crystal  functional  remark  separation work [J/m^2]
2L-AgCrP2Se6  ML-r2SCAN+rVV10  this method failed a lab check  0.263